Output of a DFT surrogate (not first-principles results):

Formula, Space group, Functional, Absorption cross section per unit volume of a small sphere in water from 400 to 700 nm [μm²/μm³]
Tm3Al3Zn4Cu14Pt, F-43m, ML-r²SCAN, 18.4